crystal; symmetry; case; functional; remark; result
magnesium scandium sulfide (MgSc2S4); #65; S vacancy migration, ion charge: -2, path: the easiest; ML-r²SCAN on a learned potential's paths; -; activation barrier for hopping 1.6 eV
1L MoS2 supported on IrTe2; -; -; ML-r²SCAN+rVV10 with HSE06 band edges; this method failed a lab check; n-type Schottky barrier height 0.8 eV
MgS(100) [Fm-3m] with a MgV2O6(001) [C2/m] overlayer; -; -; ML-r²SCAN+rVV10; this method failed a lab check; work of separation 0.6 J m⁻²
Se; P3121; Se migration by the vacancy mechanism, path: the easiest; ML-HSE06 on a learned potential's paths; -; activation barrier for hopping 0.6 eV
non-crystalline Ca8Sb5Te87; -; -; ML-r²SCAN+rVV10; a learned potential made the glass; Young's modulus 21 GPa
1L PbI2 supported on Fe(100); -; -; ML-r²SCAN+rVV10; -; work of adhesion W_adh for rigid separation 1.2 J m⁻²
YCuS2(100) [Pnma]/PbO(100) [Pbcm] interface; -; -; ML-r²SCAN+rVV10 with HSE06 band edges; -; barrier height for holes going from YCuS2 to PbO -0.2 eV
V6PdSb; Pm-3; -; ML-PBEsol with spin–orbit coupling; -; electron-phonon resistivity at 300 K 191 μΩ cm
Ho3Nb3O16Th2; #229; -; ML-HSE06; 4f levels left out; estimated VBM–CBM gap 4.2 eV
Cs2Ni3Te4; #69; -; ML-r²SCAN+rVV10; -; m_h 1.1 m0
Ho3AlN; Pm-3m; -; ML-r²SCAN, quasi-harmonic to first order; -; average linear CTE at 300 K (r2SCAN) 8 10⁻⁶/K
Bi2IO4Pr; #123; -; ML-r²SCAN+U; -; average linear thermal expansion coefficient at 300 K 12 10⁻⁶/K